Machine-learning estimates (not calculations).

W9O11 (P6_3/m), (10-10) facet / ML-r²SCAN / hydrogen adsorption energy calculated with the r²SCAN functional: -0.97 eV
Sc2SbTe (Pmma), (001) surface / ML-RPBE / RPBE E_ad(CH3): 0.79 eV
Sr3La2Mg15Ga4 (C2/c), (301) facet / an ML model of the study of adsorption in HSE06+D4 (starting from r²SCAN's structures) / HSE06-D4 adsorption energy of CH3: -0.03 eV
Ca2CuZn7 (P-4m2), (201) facet / ML-RPBE / RPBE ΔE_ads(*N): 0.18 eV
MnMg2Pt (Fm-3m), (110) surface / ML-RPBE / RPBE ΔE_ads(*H): -0.39 eV
Cu2Ag3Sn5 (Cmcm), (310) surface / ML-RPBE / RPBE ΔE_ads(*N): 1.38 eV
CdTi(YO3)2 (R-3), (01-12) facet / ML-r²SCAN / hydrogen adsorption energy calculated with the r²SCAN functional: 0.03 eV
YNiO2 (P4/mmm), (001) facet / ML-RPBE / RPBE ΔE_ads(*O): 0.11 eV